Predictions of a model fitted to DFT for materials that may not exist (not calculations):

Within ML-DFT-r2SCAN, BaSr3Ga (C2/m) is found to have a shear modulus of 9 GPa.
Within ML-r2SCAN with HSE06 band edges, Ge(110) contacted by TiGa3 (remark: this method failed a lab check) is found to have an n-type barrier height of 0.5 eV.
Within ML-DFT-r2SCAN, rhombohedral Sn5Nb6Ho (R-3m, #166) is found to have a plasma frequency of 2.1 eV.
A (11-20)-oriented surface of trigonal Al35O2As35 (P3m1, #156) was studied in ML-DFT-r2SCAN, where its surface energy equals 0.8 J m⁻².
Within ML-DFT-HSE06, tetragonal Pb2Ce3CaCs3S9 (I-42m, #121) is found to have an estimated band gap E_g of 2.4 eV.
Within ML-DFT-r2SCAN, orthorhombic GdSeO3Cl (Pnma, #62) is found to have a static dielectric constant of 9.
orthorhombic Ti4MnGeO12 (Cmmm, #65) was studied in ML-r2SCAN+U+rVV10, where its heat of formation equals -2.8 eV atom⁻¹.
Within ML-r2SCAN+U, monoclinic CrNaF4 (P21/c, #14) is found to have an electron effective mass m* of 3 m₀.
FrRbS (R-3m) was studied in ML-r2SCAN+rVV10, where its isotropic average of the lattice thermal conductivity tensor at 300 K without isotopic disorder (phonon Boltzmann equation, r2SCAN meta-GGA) equals 0.9 W m⁻¹ K⁻¹.
Within ML-QSGW, tetragonal Ag2SrGeS4 (I-42m, #121) is found to have an estimated band gap E_g of 2.2 eV.
melt-quenched amorphous S42Sb27Si31 was studied in ML-r2SCAN+rVV10 (remark: a learned potential made the glass), where its mass density ρ_m equals 3.2 g/cm³.
Within ML-HSE06+SOC, In0.6875Al0.3125P/In0.5Al0.1875Ga0.3125As on In0.8125Al0.1875As(001) (remark: this method failed a lab check) is found to have a conduction band discontinuity ΔE_c (positive if higher in In0.5Al0.1875Ga0.3125As) of -0.5 eV.
Within ML-DFT-HSE06, amorphous Ge32As23Te37Se8 (remark: a learned potential made the glass) is found to have an estimated bandgap without tail states of 1.4 eV.
Within ML-DFT-HSE06, Mn5SnO8 (I-4m2) is found to have an estimated band gap E_g of 1.0 eV.
tetragonal AgFeP (P4/nmm, #129) was studied in ML-DFT-r2SCAN, where its heat of formation equals -0.2 eV atom⁻¹.
R-3c AlF3(01-12) on P-6m2 WC(10-11), fit 2 was studied in ML-r2SCAN+rVV10 (remark: this method failed a lab check), where its W_sep equals 1.1 J m⁻².
cubic AlFr3H6 (Fm-3m, #225) was studied in ML-DFT-r2SCAN, where its effective hole mass equals 1.1 m₀.
ML Sb2Te3 on a TiSe2 electrode was studied in ML-r2SCAN+rVV10 with HSE06 band edges (remark: this method failed a lab check), where its n-type barrier height equals 0.5 eV.
melt-quenched amorphous Si0.73Al0.15Y0.12OxNy (N/(N+O) = 0.32) was studied in ML-DFT-r2SCAN (remark: a learned potential made the glass), where its static dielectric constant ε_0 equals 8.
the K0.5Ag0.5TaO3/LaAl0.25Ga0.75O3 heterojunction, coherently strained to (001)-oriented NaNbO3 was studied in an ML model of a dielectric-dependent hybrid+SOC (remark: this method failed a lab check), where its valence band discontinuity ΔE_v (positive if higher in K0.5Ag0.5TaO3) equals 0.3 eV.
Within ML-DFT-HSE06, orthorhombic Ga3Be6GeTe11 (Pmmm, #47) is found to have an estimated band gap E_g of 0.0 eV.
Within ML-DFT-r2SCAN, monoclinic AlCuY4 (C2/c, #15) is found to have an estimated band gap E_g of 0.0 eV.
Within ML-DFT-r2SCAN, W alloyed with Al (T = 800 K) is found to have a Gibbs free energy of grain boundary segregation of -0.5 eV.
Within an ML model of the study of adsorption in HSE06+D4 (starting from r2SCAN's structures), a (1 1 1)-oriented surface of cubic Y3Li4B5S9O5 (I213, #199) is found to have a HSE06-D4 adsorption energy of OH of 0.3 eV.